Formula & Symmetry & System & Method & Result \\
\hline
CsRbPbS3 & P-1 & - & ML-r2SCAN & κ$_{L}$ (avg., isotopically pure, 300 K, r2SCAN-BTE) 0.39 W/(m·K) \\
tetragonal Cu$_{2}$Bi$_{2}$YN$_{4}$S$_{2}$ & I4/mmm, #139 & - & ML-r²SCAN+rVV10 & estimated E$_{g}$ 0.00 eV \\
ZrNbAl & Cmmm & - & ML-r2SCAN & heat of formation -0.31 eV/atom \\
In2CTe & Pna21 & (011) surface & ML-r2SCAN & surface energy γ 0.55 J/m2 \\